In0.25Ga0.75As0.4375P0.5625/In0.1875Al0.8125P on In0.0625Al0.9375As(001) was studied in ML-HSE06 with spin–orbit coupling (remark: this method failed a lab check), where its barrier height for holes going from the first layer to the second layer equals 0.59 eV.
Within ML-r²SCAN, the (100) surface of MnCo5Al6 (Cmmm) is found to have an E_surf of 2.18 J m-2.